ML-r2SCAN meta-GGA gives the orthorhombic Ba2La2Mg3TiO10(010) surface in Cmcm an ionization energy of 3.99 eV. ML-r2SCAN meta-GGA gives the trigonal LiAgGa2O4(01-13) surface in P-3m1 an ionization energy of 5.37 eV. ML-r2SCAN+U predicts that the monoclinic CoSb2O4(100) surface in P21/c has an ionization energy of 5.39 eV. ML-r2SCAN meta-GGA predicts that the monoclinic Mg2AlNbN4(010) surface in Pc has an ionization energy of 4.80 eV. ML-r2SCAN meta-GGA gives the cubic Ti(CO3)2(210) surface in Pa-3 an ionization energy of 7.89 eV. ML-r2SCAN+rVV10 predicts that the orthorhombic SeOF2(100) surface in Pca21 has an ionization energy of 8.55 eV. ML-r2SCAN meta-GGA gives the monoclinic YTa2O5N(001) surface in P21 an ionization energy of 6.28 eV. ML-r2SCAN+rVV10 predicts that the monoclinic ZnGa2Te4(001) surface in P21/m has an ionization energy of 5.22 eV. ML-r2SCAN+rVV10 predicts that the monoclinic CeZrF7(001) surface in P21 has an ionization energy of 5.38 eV. ML-r2SCAN+rVV10 gives the orthorhombic CsMgScS3(010) surface in Cmcm an ionization energy of 3.24 eV. ML-r2SCAN meta-GGA gives the tetragonal BaCuFeO3(001) surface in P4/nmm an ionization energy of 2.08 eV. ML-r2SCAN+D4 gives the monoclinic RaYb2F8(011) surface in C2/m an ionization energy of 7.31 eV.